Machine-learning estimates, not calculations

crystal & space group & case & method & result \\
\hline
hexagonal germanium dioxide & - & complex formed by germanium-site aluminum and germanium-site scandium & estimated DFT-HSE06 & association energy (Al_Ge′ + Sc_Ge× -> (Al_Ge-Sc_Ge)′, positive means attraction) 0.62 eV \\
4H-SiC & P63mc & Ti on Si's site next to interstitial Fe & estimated DFT-HSE06 & association energy (neutral pair from neutral constituents, positive means attraction) 0.69 eV \\
HfZrO4 & Pc & Ag on Hf's site next to interstitial Na, an ordered alloy & ML-estimated DFT-HSE06 & association energy (Ag_Hf′′′ + Na_i• -> (Ag_Hf-Na_i)′′, positive means attraction) 1.22 eV \\
InP (indium phosphide) & - & complex formed by indium-site tantalum and indium-site tungsten & ML-predicted DFT-HSE06 & association energy (EF at midgap, positive means attraction) -0.28 eV \\
zinc-blende GaAs & F-43m & C on Ga's site next to W on Ga's site & estimated DFT-HSE06 & association energy (C_Ga• + W_Ga•• -> (C_Ga-W_Ga)•••, positive means attraction) -0.22 eV \\
anatase titanium dioxide & I41/amd, #141 & complex formed by titanium-site carbon and titanium-site nickel & estimated DFT-HSE06 & association energy (Fermi level at the host's own trapped hole's level, positive means attraction) 0.58 eV \\
2H-WS2 & P63/mmc & In on W's site next to Ti on W's site & estimated DFT-HSE06 & association energy (EF at the CBM, positive means attraction) -1.7 eV \\
α-alumina & - & complex formed by aluminum-site tin and an oxygen interstitial & estimated DFT-HSE06 & association energy (Sn_Al′ + O_i′′ -> (Sn_Al-O_i)′′′, positive means attraction) 0.12 eV \\
AlN (aluminum nitride) & - & complex formed by aluminum-site silver and aluminum-site lithium & ML-estimated DFT-HSE06 & association energy (Ag_Al× + Li_Al′ -> (Ag_Al-Li_Al)′, positive means attraction) 0.61 eV \\
tetragonal strontium titanate & - & complex formed by strontium-site lutetium and strontium-site silicon & ML-DFT-HSE06 & association energy (Lu_Sr• + Si_Sr× -> (Lu_Sr-Si_Sr)•, positive means attraction) -0.01 eV \\
2H-molybdenum disulfide & - & complex formed by sulfur-site chlorine and molybdenum-site silicon & estimated DFT-HSE06 & association energy (Cl_S• + Si_Mo′ -> (Cl_S-Si_Mo)×, positive means attraction) 0.9 eV \\
monoclinic zirconia & P21/c, #14 & complex formed by zirconium-site arsenic and zirconium-site niobium & estimated DFT-HSE06 & association energy (As_Zr′ + Nb_Zr• -> (As_Zr-Nb_Zr)×, positive means attraction) 0.35 eV \\
bixbyite In2O3 & Ia-3 & F on O's site next to interstitial O & surrogate DFT-HSE06 & association energy (F_O• + O_i• -> (F_O-O_i)••, positive means attraction) -0.33 eV \\
zincblende SiGe & F-43m, #216 & complex formed by silicon-site sulfur and a vacant silicon site, ordered alloy phase & estimated DFT-HSE06 & association energy (S_Si× + Va_Si′′ -> (S_Si-Va_Si)′′, positive means attraction) 1.29 eV \\
GaP (gallium phosphide) & - & complex formed by gallium-site antimony and a vacant phosphorus site & ML-estimated DFT-HSE06 & association energy (Sb_Ga•• + Va_P• -> (Sb_Ga-Va_P)•••, positive means attraction) 0.43 eV \\
GaN (gallium nitride) & - & complex formed by gallium-site strontium and an interstitial sodium atom & ML-DFT-HSE06 & association energy (Sr_Ga′ + Na_i• -> (Sr_Ga-Na_i)×, positive means attraction) 0.65 eV \\
Ge (germanium) & - & complex formed by a substitutional gallium impurity and a substitutional zinc impurity & ML-predicted DFT-HSE06 & association energy (Ga_Ge′ + Zn_Ge′′ + 2 h⁺ -> (Ga_Ge-Zn_Ge)′, positive means attraction) -0.11 eV \\
monoclinic hafnium oxide & - & complex formed by hafnium-site copper and hafnium-site magnesium & surrogate DFT-HSE06 & association energy (Cu_Hf× + Mg_Hf× -> (Cu_Hf-Mg_Hf)×, positive means attraction) 1.1 eV \\
diamond (carbon) & - & complex formed by a substitutional palladium impurity and an interstitial potassium atom & ML-DFT-HSE06 & association energy (neutral pair from neutral constituents, positive means attraction) 4.43 eV \\
ZnO (zinc oxide) & - & complex formed by oxygen-site chlorine and zinc-site silicon & ML-estimated DFT-HSE06 & association energy (Cl_O• + Si_Zn•• -> (Cl_O-Si_Zn)•••, positive means attraction) -1.72 eV \\
InGaZnO4 (IGZO) & P2/m, #10 & complex formed by zinc-site scandium and a vacant zinc site, ordered alloy phase & ML-predicted DFT-HSE06 & association energy (Sc_Zn• + Va_Zn′′ -> (Sc_Zn-Va_Zn)′, positive means attraction) 0.95 eV \\
rutile tin dioxide & - & complex formed by tin-site magnesium and a vacant tin site & ML-estimated DFT-HSE06 & association energy (Mg_Sn′ + Va_Sn× -> (Mg_Sn-Va_Sn)′, positive means attraction) 1.57 eV \\
2H-tungsten diselenide & P63/mmc, #194 & complex formed by tungsten-site arsenic and an interstitial chromium atom & estimated DFT-HSE06 & association energy (As_W′ + Cr_i• -> (As_W-Cr_i)×, positive means attraction) 0.74 eV \\
α-quartz silica & P3221, #154 & complex formed by silicon on the oxygen site and an interstitial lithium atom & ML-DFT-HSE06 & association energy (neutral pair from neutral constituents, positive means attraction) 4.08 eV \\
beta-gallium oxide & C2/m, #12 & complex formed by gallium-site hafnium and gallium-site lanthanum & ML-predicted DFT-HSE06 & association energy (Fermi level at the host's own trapped hole's level, positive means attraction) -0.13 eV \\
fluorite calcium fluoride & - & complex formed by calcium-site tin and calcium-site titanium & ML-DFT-HSE06 & association energy (neutral pair from neutral constituents, positive means attraction) 0.58 eV \\
MgO & Fm-3m & Sr on Mg's site next to interstitial N & estimated DFT-HSE06 & association energy (Sr_Mg× + N_i••• -> (Sr_Mg-N_i)•••, positive means attraction) 0.33 eV \\
beta-silicon nitride & - & complex formed by silicon-site indium and silicon-site lanthanum & ML-predicted DFT-HSE06 & association energy (In_Si′ + La_Si• -> (In_Si-La_Si)×, positive means attraction) 0.74 eV \\
cubic zinc sulfide & - & complex formed by sulfur-site chlorine and sulfur-site gallium & ML-DFT-HSE06 & association energy (Cl_S• + Ga_S× -> (Cl_S-Ga_S)•, positive means attraction) 0.27 eV \\
cubic scandium oxide & Ia-3, #206 & complex formed by an interstitial manganese atom and a scandium interstitial & ML-DFT-HSE06 & association energy (Mn_i• + Sc_i••• -> (Mn_i-Sc_i)••••, positive means attraction) -0.21 eV \\
hexagonal La2O3 & P-3m1 & C on O's site next to Sr on La's site & estimated DFT-HSE06 & association energy (C_O′′ + Sr_La′ -> (C_O-Sr_La)′′′, positive means attraction) -0.49 eV \\
h-boron nitride & P63/mmc, #194 & complex formed by nitrogen-site sulfur and boron-site tungsten & ML-DFT-HSE06 & association energy (S_N• + W_B′ -> (S_N-W_B)×, positive means attraction) 2.68 eV \\